Learned estimates of DFT results for possibly hypothetical materials:

aluminum arsenide (AlAs) (P6$_3$mc), (10$\bar{1}$0) slab, from the bulk band edges
functional: ML-HSE06
VBM depth below vacuum: 5.73 eV

Cu alloyed with Se (T = 650 K)
functional: ML-r2SCAN
ΔG$_{seg}$ at grain boundaries: -0.81 eV

SnTa4W3 (Pmmm)
functional: ML-r2SCAN
modulus of rigidity: 89 GPa

Pb$_{0.5}$Ca$_{0.5}$HfO$_3$/SrSnO$_3$ interface on a (001) SrTiO$_3$ substrate
functional: an ML model of a dielectric-dependent hybrid with spin–orbit coupling
remark: this method failed a lab check
valence band offset of the first layer with respect to the second layer: 1.90 eV

SiAs2 (Pbam), S on As's site, in the growth that favours it most
functional: ML-r²SCAN+rVV10 with HSE06 band edges
remark: further charges may be stable
midgap formation energy: 1.03 eV

Sn$_4$I$_4$Br$_3$O$_4$F (P2$_1$)
functional: ML-r²SCAN+rVV10
effective mass of holes: 2.18 m_0

SrBaGe$_6$S$_8$ (P3m1)
functional: ML-r²SCAN+rVV10
predicted energy gap: 1.49 eV

Au$_2$CrGe (Cmcm)
functional: ML-r2SCAN
ω$_p$: 4.06 eV